Estimated by a model fitted to DFT

## CdTe (space group F-43m), He migration by the interstitial mechanism, zinc-blende, charge +2
ML-predicted r2SCAN results
activation energy for migration: 0.63 eV

## NiSi, Y substituting Si and migrating via a Si vacancy, orthorhombic
ML-r2SCAN results
migration barrier: 2.12 eV

## tetragonal ZrO2, Ti on the Zr site paired with a Zr vacancy with charge -4
estimated HSE06 results
migration energy: 2.98 eV

## Si3N4, C_N with a neighbouring V_N with charge +2, β-phase
ML-estimated r2SCAN results
migration energy: 4 eV

## zinc-blende GaP, Sb on interstitial sites in charge state -1
estimated r2SCAN results
migration barrier: 0.88 eV

## litharge-type SnO, +3 state of the interstitial Sc atom
ML-estimated HSE06 results
migration barrier: 0.89 eV

## zinc-blende ZnSe, +2 state of interstitially diffusing Ta
ML-estimated HSE06 results
activation energy for migration: 1.46 eV

## Y2O3, Se_O–V_O pair [0], bixbyite
surrogate HSE06 results
migration energy: 3.09 eV